Surrogate-model predictions

compound	functional	remark	work of separation W_sep [J m-2]
Pnma Cr3C2(001) on Pm-3m CsAu(110)	ML-r2SCAN+rVV10	this method failed a lab check: work of separation	1.26
bismuth indate (010)/zinc gallate (110) stack	ML-r2SCAN+rVV10	-	2.23
hafnium silicate (101)/copper tungsten sulfide (001) stack	ML-r2SCAN+rVV10	-	0.38
hafnium oxide (010) [Pbca]/cubic carbon(110) stack	ML-r2SCAN+rVV10	-	2.48
lead chlorofluoride (001)/potassium hexafluorosilicate (111) stack	ML-r2SCAN+rVV10	-	0.19
tin(110)/LaZn(110) stack	ML-r2SCAN+rVV10	-	2.11
lithium bromide (100)/sodium magnesium fluoride (101) stack	ML-r2SCAN+rVV10	-	0.65
Pm-3m CsCl(100) on F-43m ZnSe(110)	ML-r2SCAN+rVV10	-	0.51
1T'-MoTe₂(001)/lutetium orthovanadate (100) stack	ML-r2SCAN+rVV10	this method failed a lab check: work of separation	0.38
P63/mmc Pt2B(0001) on Fm-3m MgO(100)	ML-r2SCAN+rVV10	this method failed a lab check: work of separation	1.09
manganese arsenide (101̄0)/Zr₃Te(100) stack	ML-r2SCAN+rVV10	-	2.56
tungsten mononitride (101̄0)/trinickel phosphide (100) stack	ML-r2SCAN+rVV10	-	2.12